Machine-learning estimates, not calculations

## alpha-Al2O3, Fe on the Al sublattice paired with Mo occupying one Al site at nearest-neighbour distance
ML-HSE06 results
remark: shallow levels aren't counted
transition level above valence band (-1/-2): 6.57 eV

## zinc-blende ZnSe, Ta_Zn-Mn_i complex
surrogate HSE06 results
charge-neutral pair binding energy: 0.95 eV

## wurtzite ZnO (P63mc), nearest-neighbour configuration of Cu at a site normally held by Zn and Mo on the Zn sublattice
estimated HSE06 results
binding energy (positive if they attract) (between neutral defects): 0.57 eV

## 4H-SiC, complex of a F_C substitution and a nickel interstitial
ML-predicted HSE06 results
pair binding energy (F_C(0) + Ni_i(0) → F_C–Ni_i(0)): 1.81 eV

## zinc-blende AlAs, Ga occupying one Al site next to the H interstitial
ML-estimated HSE06 results
remark: shallow levels aren't counted
transition level above valence band (+1/-1): 1.06 eV

## rhombohedral LaAlO3, one In atom in place of a host La atom adjacent to Be at a site normally held by Al
estimated HSE06 results
binding energy for Be_Al(+2) + In_La(0) → Be_Al–In_La(+2): 0.34 eV

## wurtzite AlN, complex of lanthanum in place of one aluminum atom and a Ni_Al substitution
surrogate HSE06 results
charge-conserving binding energy for La_Al(+1) + Ni_Al(+1) → La_Al–Ni_Al(+2): 0.33 eV

## zinc-blende ZnS, nearest-neighbour pair of the Na_i defect and Re on the Zn sublattice
ML-estimated HSE06 results
binding energy (positive if they attract) (Re_Zn(+2) + Na_i(+1) → Re_Zn–Na_i(+3)): -0.83 eV

## HfO2 (Pca21), substitutional Li on the Hf site directly beside Si on the Hf sublattice
surrogate HSE06 results
pair binding energy at total charge -1: 1.3 eV

## wurtzite GaN, complex of a P_N substitution and a Ni interstitial
ML-estimated HSE06 results
binding energy at E_F = the conduction band's bottom: 0.26 eV

## monoclinic ZrO2, -5 state of the Fe_Zr-V_Zr pair
ML-estimated r2SCAN results
kinetic barrier to long-range diffusion: 2.47 eV

## C (Fd-3m), Cl occupying one C site paired with an interstitial K atom at nearest-neighbour distance
estimated HSE06 results
remark: shallow levels aren't counted
-1/-2 level, VBM-referenced: 5.17 eV

## hexagonal La2O3, Sb_La-V_O pair
ML-HSE06 results
remark: shallow levels aren't counted
thermodynamic +1/0 level above the valence band: 3.75 eV

## bulk hexagonal BN, Y on B's site next to interstitial Na
surrogate HSE06 results
binding energy for Y_B(0) + Na_i(-1) → Y_B–Na_i(-1): 2.1 eV

## zinc-blende GaP (F-43m), Fe on Ga's site next to Mg on Ga's site
ML-predicted HSE06 results
binding energy (positive if they attract) (Fe_Ga(-1) + Mg_Ga(-1) → Fe_Ga–Mg_Ga(-2)): -0.32 eV

## Hf0.5Zr0.5O2 in hafnia's polar orthorhombic form, with Hf and Zr in alternate (001) planes, Ba at a Hf site next to an extra, interstitial O atom
ML-predicted HSE06 results
remark: shallow levels aren't counted
thermodynamic charge transition level (0/-2) from the valence band: 1.8 eV

## rutile GeO2 (P42/mnm), K substituting for Ge and a single Na interstitial side by side
ML-predicted HSE06 results
remark: shallow levels aren't counted
transition level above valence band (+1/0): 0.59 eV

## anatase TiO2, substitutional C on the O site with one Nb atom in place of a host Ti atom as its nearest neighbour
ML-HSE06 results
remark: shallow levels aren't counted
distance of the +5/+3 level below the conduction band: 0.67 eV

## cubic Sc2O3 (Ia-3), substitutional C on the Sc sublattice paired with an extra, interstitial H atom
ML-predicted HSE06 results
binding energy with the Fermi level at mid-gap: 1.06 eV

## cubic InP (F-43m), interstitial Cu beside Na replacing an In atom
estimated HSE06 results
remark: shallow levels aren't counted
0/-1 thermodynamic level (from VBM): 0.15 eV

## BAs (F-43m), interstitial Ru diffusion, zinc-blende, charge +4
ML-estimated r2SCAN results
diffusion barrier: 2.89 eV

## diamond-cubic Ge (Fd-3m), Si on Ge's site next to interstitial Ge
ML-HSE06 results
binding energy (positive if they attract) (between neutral defects): 0.41 eV

## SnO, Pt in interstitial configuration in the 0 charge state, tetragonal
ML-estimated r2SCAN results
rate-limiting migration barrier: 0.87 eV

## sinoite (Si2N2O), first-neighbour pair formed by an extra Cu atom between lattice sites and N on the O sublattice
surrogate HSE06 results
binding energy of the pair in charge state -2: -0.22 eV